Learned estimates of DFT results for possibly hypothetical materials (not first-principles results).

Task: estimate the ML-r2SCAN result for Rh2Ge on AlGaN2(000-1).
Answer: γ_int 2.13 J m⁻²